Rough figures, taken from calculations and perturbed at random

formula	space group	system	functional	remark	result
monoclinic ZrO2	-	one Ge atom in place of a host Zr atom and C at a site normally held by O side by side	approximate HSE06	-	transition level for +4/+2 relative to the VBM 2.55 eV
polar orthorhombic HfO2	-	Mg at a Hf site next to substitutional Mg on the Hf sublattice	approximate HSE06	Mg_Hf–Mg_Hf(-4) may not be converged	-2/-4 ionization level above the VBM 1.93 eV
HfZrO4	Pc	substitutional Y on the Hf site with the La-on-Zr substitution as its nearest neighbour, an ordered alloy	approximate HSE06	-	binding energy for E_F pinned at the conduction band's bottom 0.34 eV
4H-carborundum	-	pair made of a vanadium-for-Si substitution and a vacancy on the C sublattice	approximate HSE06	-	complex binding energy (positive means attraction) for n-type limit, EF = Ec 2.49 eV
β-Ga2O3	-	V_Ga vacancy paired with a vacant O site	approximate HSE06	v_Ga–v_O can rearrange into a lower defect; the host may rearrange around v_Ga(-2); v_Ga can rearrange into a lower defect	binding energy for v_Ga(-2) + v_O(+2) → v_Ga–v_O(0) 3.33 eV
hafnon, HfSiO4	-	Al on Si's site next to a vacancy of O	approximate HSE06	-	defect-pair binding energy for Al_Si(-1) + v_O(-1) → Al_Si–v_O(-2) -0.95 eV
rock-salt MgO	-	Li on Mg's site next to Sc on Mg's site	approximate HSE06	-	binding energy (attraction positive) for Li_Mg(-1) + Sc_Mg(+1) → Li_Mg–Sc_Mg(0) 0.2 eV
diamond cubic Si	Fd-3m	complex of an arsenic atom occupying a silicon site and a nickel atom at an interstitial site	approximate HSE06	-	pair binding energy for a Fermi level at mid-gap -0.06 eV